{"compound": "Mg2NiTa2O8", "space_group": "C2/m", "system": "(10-1) surface", "method": "ML-r2SCAN meta-GGA", "surface energy [J/m2]": 1.04}